Machine-learning estimates, not calculations

Q: What does surrogate HSE give for the vacancy–In complex (V_Si–In_Si) in 4H-SiC?
A: The complex binding energy (isolated defects minus complex) for In_Si[-1] + V_Si[-1] → (In_Si–V_Si)[-2] is -0.32 eV.

Task: estimate the surrogate HSE result for the Mn–Al complex (Mn_i–Al_In) in CuAu-type In0.5Ga0.5As (alloy in an ordered configuration).
Answer: complex binding energy (isolated defects minus complex) for Al_In[0] + Mn_i[+1] → (Al_In–Mn_i)[+1] 0.13 eV

Task: estimate the estimated HSE result for the Co–Mo complex (Co_i–Mo_Cd) in zinc blende CdTe [F-43m] (remark: shallow levels aren't counted).
Answer: E_CBM - E(+2/+1) 1.15 eV

Q: What does surrogate HSE give for the H–Mn complex (H_i–Mn_Mo) in 2H-MoS2 [P63/mmc]?
A: The complex binding energy (isolated defects minus complex) for EF at midgap is 0.73 eV.

Task: estimate the ML-HSE result for the O–Mg complex (O_i–Mg_Hf) in baddeleyite-type HfO2.
Answer: complex binding energy (isolated defects minus complex) for neutral defects 1.41 eV

Q: What does ML-HSE give for the Zn–Ga complex (Zn_i–Ga_Zn) in zinc blende ZnSe?
A: The complex binding energy (isolated defects minus complex) for EF at the CBM is 0.81 eV.

Task: estimate the estimated HSE result for the Li–Nb complex (Li_i–Nb_In) in InGaZnO4 [P2/m] (alloy in an ordered configuration).
Answer: complex binding energy (isolated defects minus complex) for Nb_In[+2] + Li_i[+1] → (Nb_In–Li_i)[+3] -0.56 eV

Task: estimate the estimated HSE result for the P–Ga complex (P_In–Ga_P) in zinc blende InP [F-43m].
Answer: complex binding energy (isolated defects minus complex) for neutral defects 2.5 eV

Q: What does ML-HSE give for the Ni–B complex (Ni_Zr–B_Zr) in monoclinic ZrO2 [P21/c] (remark: shallow levels aren't counted)?
A: The E(-2/-3) - E_VBM is 1.92 eV.

Task: estimate the estimated HSE result for the vacancy–Zr complex (V_Si–Zr_Si) in hafnon (HfSiO4).
Answer: complex binding energy (isolated defects minus complex) for Zr_Si[0] + V_Si[0] → (Zr_Si–V_Si)[0] 0.74 eV

Q: What does ML-predicted HSE give for interstitial Mo diffusion in α-quartz GeO2 [P3121] (net charge 0)?
A: The migration barrier is 1.62 eV.

Task: estimate the ML-estimated HSE result for the Be–B complex (Be_Hf–B_Hf) in ordered Hf0.5Zr0.5O2 [Pc] (alloy in an ordered configuration).
Answer: complex binding energy (isolated defects minus complex) for B_Hf[0] + Be_Hf[+1] → (B_Hf–Be_Hf)[+1] 1.49 eV

Task: estimate the ML-HSE result for the Y–Sn complex (Y_Al–Sn_Al) in w-AlN (remark: shallow levels aren't counted).
Answer: E(+1/-1) - E_VBM 4.37 eV

Q: What does ML-predicted HSE give for the vacancy–Se complex (V_In–Se_O) in bixbyite In2O3 [Ia-3]?
A: The complex binding energy (isolated defects minus complex) for neutral defects is 3.26 eV.

Task: estimate the ML-predicted r²SCAN result for interstitial Lu diffusion in bixbyite Y2O3 [Ia-3] (triply positive).
Answer: migration barrier 1.92 eV

Task: estimate the ML-estimated HSE result for the N–Ge complex (N_i–Ge_C) in C [Fd-3m] (remark: shallow levels aren't counted).
Answer: E(0/-1) - E_VBM 3.16 eV

Task: estimate the estimated HSE result for the Fe–Al complex (Fe_Ti–Al_Sr) in tetragonal SrTiO3 [I4/mcm].
Answer: complex binding energy (isolated defects minus complex) for Al_Sr[+1] + Fe_Ti[+1] → (Al_Sr–Fe_Ti)[+2] 0.04 eV

Task: estimate the surrogate HSE result for the Sc–Sb complex (Sc_Ga–Sb_Ga) in monoclinic Ga2O3 (remark: shallow levels aren't counted).
Answer: E(+2/0) - E_VBM 3.37 eV

Q: What does ML-predicted HSE give for the Sn–Ga complex (Sn_Mg–Ga_Mg) in rock salt MgO?
A: The complex binding energy (isolated defects minus complex) for Ga_Mg[-1] + Sn_Mg[0] → (Ga_Mg–Sn_Mg)[-1] is 0.46 eV.

Task: estimate the ML-estimated HSE result for Ca on Zn's site next to interstitial Fe in wurtzite ZnO [P63mc].
Answer: complex binding energy (isolated defects minus complex) for neutral defects 0.07 eV

Q: What does ML-r²SCAN give for interstitial Ta diffusion in rutile TiO2 [P42/mnm] (triply positive)?
A: The migration barrier is 1.73 eV.

Task: estimate the estimated HSE result for a vanadium interstitial defect next to an Al-for-Si substitution in quartz (SiO2) [P3221].
Answer: complex binding energy (isolated defects minus complex) for Al_Si[-1] + vanadium_i[+2] → (Al_Si–vanadium_i)[+1] 2.72 eV

Q: What does ML-predicted HSE give for La on Be's site next to Zn on Be's site in wurtzite BeO [P63mc]?
A: The complex binding energy (isolated defects minus complex) for La_Be[+1] + Zn_Be[+1] → (La_Be–Zn_Be)[+2] is -0.29 eV.

Q: What does ML-estimated HSE give for the Fe–Sc complex (Fe_i–Sc_La) in hexagonal La2O3 (remark: shallow levels aren't counted)?
A: The E(+1/0) - E_VBM is 3.47 eV.